Machine-learning estimates, not calculations

4H-SiC, Ba on C's site next to a vacancy of C
functional: ML-estimated HSE06
E_B (neutral): 4.1 eV

α-quartz SiO2, P_O-Sc_Si pair
functional: ML-predicted HSE06
binding energy (positive if they attract) (P_O(+1) + Sc_Si(-1) → P_O–Sc_Si(0)): 1.86 eV

polar orthorhombic HfO2, B on Hf's site next to Sc on Hf's site
functional: ML-estimated HSE06
binding energy (attraction positive) for B_Hf(-2) + Sc_Hf(-1) → B_Hf–Sc_Hf(-3): -0.11 eV

α-Al2O3 (space group R-3c), N_O-C_i complex
functional: estimated HSE06
pair binding energy for a Fermi level at the conduction band's bottom: -0.47 eV

wurtzite GaN, Mn on Ga's site next to P on N's site
functional: estimated HSE06
pair binding energy at total charge -1: 0.12 eV

silicon, Co interstitial and the Si_i defect side by side
functional: surrogate HSE06
binding energy in the neutral charge state: 1.56 eV

β-Ga2O3, substitutional molybdenum on the gallium sublattice paired with sulfur replacing an oxygen atom
functional: ML-HSE06
binding energy at E_F = mid-gap: -0.03 eV

bulk hexagonal BN, nearest-neighbour pair of W at a site normally held by B and Ag substituting for B
functional: ML-predicted HSE06
neutral-state association energy: 4.77 eV

α-quartz GeO2 (space group P3121), Mn at a Ge site beside Be replacing a Ge atom
functional: ML-predicted HSE06
stabilization energy of the pair in Be_Ge(0) + Mn_Ge(+1) → Be_Ge–Mn_Ge(+1): 0.92 eV

C (space group Fd-3m), Se on C's site next to Si on C's site
functional: ML-HSE06
fixed-charge binding energy (q = 0): -0.66 eV